{"formula": "Ho4Ti2RhZn", "sg": "R-3m", "xc": "ML-DFT (r2SCAN)", "stiffness coefficient c11 [GPa]": 122}
{"formula": "Sr4Gd6O12S", "sg": "I-43m", "xc": "ML-hybrid DFT (HSE06)", "refraction index": 1.90}
{"formula": "Y12Al3Bi", "sg": "P4/mmm", "xc": "ML-DFT (r2SCAN)", "ρλ figure of merit along the worst transport axis [×10⁻¹⁶ Ω m²]": 28.2}
{"formula": "Ti4MnPd15", "sg": "P4/mmm", "xc": "ML-DFT (r2SCAN)", "ε2^inter(0.5 eV)": 20.0}
{"formula": "CrSiNbO6", "sg": "P42nm", "xc": "ML-r2SCAN+U and HSE06", "max. energy harvesting FoM [GPa]": 4.73}
{"formula": "Ag2ScAlSe4", "sg": "I-4", "xc": "ML-r2SCAN+rVV10", "highest zone-center longitudinal optical phonon frequency [cm^-1]": 375}
{"formula": "CaRhAg", "sg": "Pnma", "case": "neutral Ca monovacancy, Ca-rich limit", "xc": "ML-DFT (r2SCAN)", "formation energy without structural relaxation [eV]": 3.25}
{"formula": "Fe2Re3Pt", "sg": "P4mm", "xc": "ML-DFT (r2SCAN)", "estimated electronic band gap Eg with SOC included [eV]": 0.00}
{"formula": "Na2YAcS4", "sg": "P2/m", "case": "neutral Y monovacancy", "xc": "ML-r2SCAN+rVV10", "change in total supercell magnetisation on introducing a vacancy [Bohr magnetons]": 1.027}
{"formula": "Ag4SnSe4", "sg": "P21/c", "xc": "ML-r2SCAN+SOC", "conduction-electron spin splitting [meV]": 0.0}
{"formula": "SrCa4CuAg12", "sg": "Cmmm", "xc": "ML-DFT (r2SCAN)", "T_lum (film thickness 10 nm) [%]": 45.2}
{"formula": "Hf3TiO8", "sg": "I-42m", "xc": "ML-DFT (r2SCAN)", "maximum k_t² [%]": 8.14}